Surrogate-model predictions for materials that may not exist (not first-principles results).

a ruthenium (0001)/yttrium oxide (110) (bixbyite structure) stack was studied in ML-r²SCAN+rVV10 with HSE06 band edges, where its electron barrier equals 2.41 eV.
Within ML-r²SCAN+rVV10 with HSE06 band edges, Rh(111) on SrHfO3(001) (orthorhombic perovskite structure) is found to have an electron barrier of 2.48 eV.
a ruthenium (0001)/tellurium dioxide (101) (paratellurite structure) stack was studied in ML-r²SCAN+rVV10 with HSE06 band edges, where its electron barrier equals 1.83 eV.
Within ML-r²SCAN+rVV10 with HSE06 band edges, a copper (001)/magnesium fluoride (100) (rutile structure) stack is found to have an electron barrier of 2.56 eV.
Within ML-r²SCAN+rVV10 with HSE06 band edges, W(110) on KCl(110) (rock salt structure) is found to have an electron barrier of 2.09 eV.
a thallium (0001)/magnesium oxide (110) (rock salt structure) stack was studied in ML-r²SCAN+rVV10 with HSE06 band edges, where its electron barrier equals 3.07 eV.
Pd(111) on BaSO4(001) (baryte structure) was studied in ML-r²SCAN+rVV10 with HSE06 band edges, where its electron barrier equals 4.71 eV.
Within ML-r²SCAN+rVV10 with HSE06 band edges, a potassium (110)/BaO-terminated barium zirconate (001) (cubic perovskite structure) stack is found to have an electron barrier of 0.77 eV.
Within ML-r²SCAN+rVV10 with HSE06 band edges, Ce(001) on YTaO4(−111) (M′-fergusonite structure) is found to have an electron barrier of 1.08 eV.
Within ML-r²SCAN+rVV10 with HSE06 band edges, a platinum (001)/magnesium carbonate (10−14) (calcite structure) stack is found to have an electron barrier of 3.58 eV.
Within ML-r²SCAN+rVV10 with HSE06 band edges, a cobalt aluminide (110)/silica (101) (α-cristobalite structure) stack is found to have an electron barrier of 3.92 eV.
Within ML-r²SCAN+rVV10 with HSE06 band edges, a tin (100)/bismuth oxide (010) (bismite structure) stack is found to have an electron barrier of 1.03 eV.
a gold (111)/barium sulfate (001) (baryte structure) stack was studied in ML-r²SCAN+rVV10 with HSE06 band edges, where its electron barrier equals 4.95 eV.
Within ML-r²SCAN+rVV10 with HSE06 band edges, a ruthenium aluminide (110)/niobium pentoxide (100) (B-type pentoxide structure) stack is found to have an electron barrier of 0.56 eV.
Within ML-r²SCAN+rVV10 with HSE06 band edges, a cadmium (0001)/lithium chloride (001) (rock salt structure) stack is found to have an electron barrier of 3.66 eV.
Within ML-r²SCAN+rVV10 with HSE06 band edges, a gold (111)/tantalum(V) nitride (110) (pseudobrookite structure) stack is found to have an electron barrier of 0.63 eV.
Within ML-r²SCAN+rVV10 with HSE06 band edges, a silver (111)/yttrium oxide (110) (bixbyite structure) stack is found to have an electron barrier of 2.78 eV.
Within ML-r²SCAN+rVV10 with HSE06 band edges, a thallium (0001)/sodium tantalate (001) (orthorhombic perovskite structure) stack is found to have an electron barrier of 0.10 eV.
Nb(110) on LiNbO3(11−20) (lithium niobate structure) was studied in ML-r²SCAN+rVV10 with HSE06 band edges, where its electron barrier equals 0.76 eV.
Rh(111) on Sb2O3(100) (valentinite structure) was studied in ML-r²SCAN+rVV10 with HSE06 band edges, where its electron barrier equals 1.46 eV.
Within ML-r²SCAN+rVV10 with HSE06 band edges, Mg(0001) on Li2O(110) (antifluorite structure) is found to have an electron barrier of 2.75 eV.
a nickel (001)/lithium chloride (001) (rock salt structure) stack was studied in ML-r²SCAN+rVV10 with HSE06 band edges, where its electron barrier equals 3.56 eV.
Within ML-r²SCAN+rVV10 with HSE06 band edges, NiAl(110) on Ta3N5(011) (pseudobrookite structure) is found to have an electron barrier of 0.17 eV.
Within ML-r²SCAN+rVV10 with HSE06 band edges, a gold (111)/potassium chloride (001) (rock salt structure) stack is found to have an electron barrier of 3.75 eV.